Estimated by a model fitted to DFT

ML-predicted r2SCAN+rVV10 gives the cubic NaCl(110)/orthorhombic Sb2Se3(100) interface a separation work of 0.26 J m⁻².